Estimates, from a fitted model

compound | ML-estimated atomic volume [Å³]
RbNiVO$_4$ = 15.1
Sr3Sb4Se9 = 28
Hf$_5$Pb$_3$ = 23
H$_3$W$_3$C$_6$N$_3$O$_8$ = 13.9
CoTeH$_2$O$_5$ (No. 15) = 10.0
O$_4$H$_9$I$_2$Si = 14.3
HfC$_{11.9}$Si$_{0.1}$ = 9.4
BaNa2Mg3Sb6O20 = 12.1